| crystal | space group | theory | remark | result |
|---|---|---|---|---|
| Ni4Zn4Al | I4/mmm, #139 | ML-r²SCAN | - | formation energy -0.26 eV/atom |
| amorphous 84.2SiO2-9.3La2O3-6.6TiO2 (mol%) | - | ML-r²SCAN | a learned potential made the glass | predicted gap with tail states 3.77 eV |